Surrogate-model predictions for materials that may not exist (not calculations).

When the junction between Ba0.5Pb0.5Hf0.25Sn0.75O3 and PbTixGe1−xO3 (x = 0.5), coherently strained to (001)-oriented KTa0.5Sb0.5O3 is calculated with an ML model of a dielectric-dependent hybrid+SOC (remark: this method failed a lab check), the valence band step from PbTi0.5Ge0.5O3 to Ba0.5Pb0.5Hf0.25Sn0.75O3 is -0.73 eV. We ran ML-HSE06 hybrid DFT on CuBiNiSbO6 [Pc] and found that its estimated band-gap energy is 3.17 eV. When GaAs0.8125P0.1875/AlAs0.5625P0.4375 on GaAs(110) is calculated with ML-HSE06+SOC (remark: this method failed a lab check), the conduction band step from GaAs0.8125P0.1875 to AlAs0.5625P0.4375 is -0.10 eV. When the (331) surface of KBaScWO6 [F-43m] (from the bulk band edges) is calculated with ML-r2SCAN meta-GGA, the valence band maximum below the vacuum level is 6.04 eV. When a cubic HfN(100)/cubic YN(100) stack is calculated with ML-r2SCAN+rVV10 with HSE06 band edges (remark: this method failed a lab check), the ΦBn is -0.36 eV. We ran ML-r2SCAN+U on ZnVO3 [Pnma] (remark: without LO-TO splitting) and found that its highest Γ-point phonon frequency is 775 cm^-1. We ran ML-r2SCAN+rVV10 on Zn(0001) on HfC(110) (rock salt structure) (remark: this method failed a lab check) and found that its work of separation is 3.03 J m-2. We ran ML-r2SCAN+rVV10 with HSE06 band edges on a triclinic Ca2V2O7(001)/orthorhombic MgB7(010) stack and found that its valence band step from MgB7 to Ca2V2O7 is -3.39 eV. We ran ML-r2SCAN meta-GGA on a-Te0.47Nb0.42Ta0.11O2.265 (remark: a learned potential made the glass) and found that its static relative permittivity is 24.8. When a hexagonal WSe2(0001)/cubic SrO(100) stack is calculated with ML-r2SCAN+rVV10 (remark: this method failed a lab check), the work of separation is 0.40 J m-2. When tetragonal intermetallic La2YBi2 [P4/mbm] is calculated with ML-r2SCAN+rVV10, the bulk elastic modulus is 56 GPa. We ran ML-r2SCAN meta-GGA on tetragonal intermetallic Zn7Ga3Ag7Pt6 [P4/m] and found that its modulus of elasticity in shear is 37.6 GPa. When the (001) surface of HfSi2 [I41/amd] is calculated with ML-DFT (PBEsol), the work function φ is 4.41 eV. We ran ML-r2SCAN+rVV10 on orthorhombic CrLuMg3O12P3 [Imma] and found that its bulk elastic modulus is 138 GPa. When rhombohedral RhSbSe3 [R-3] is calculated with ML-vdW-DF3-opt2, the estimated band-gap energy is 0.00 eV. We ran ML-r2SCAN meta-GGA on a (20-21)-oriented surface of hexagonal thulium strontium silicide (Tm3Sr4Si2) [P-62m] and found that its work function φ is 2.73 eV. We ran ML-HSE06 hybrid DFT on monoclinic C9H6O3W [P21/m] and found that its high-frequency dielectric constant ε∞ is 3.25. We ran ML-r2SCAN, from the Fermi surface on Y4PuScAl6Sn6 [P4/mmm] and found that its mean plasma energy ħω_p is 3.43 eV. We ran ML-r2SCAN meta-GGA on tetragonal FNa5O16Pr4Si4 [I-4] and found that its electron band mass is 0.54 m₀. When Ti(0001)/BaWO4(001) is calculated with ML-r2SCAN+rVV10 with HSE06 band edges, the ΦBn is 1.32 eV. We ran ML-r2SCAN+rVV10 with HSE06 band edges on Pa-3 CuS2(110) on P2/c GdTaO4(001), fit 3 (remark: this method failed a lab check; 4f levels left out) and found that its ΦBn is 2.34 eV. We ran ML-HSE06, on the structure from r2SCAN+U on MgFeNbMo3O14 [P21] and found that its high-frequency dielectric constant ε∞ is 3.64. When the (11-21) surface of Ce2Mg6Si3 [P-62m] is calculated with ML-r2SCAN meta-GGA, the meta-GGA (r2SCAN) adsorption energy for *H is -0.86 eV. When P-62m Pd2Si(0001) on Pcca BiGaO3(010) is calculated with ML-r2SCAN+rVV10 with HSE06 band edges (remark: this method failed a lab check), the ΦBn is 0.95 eV.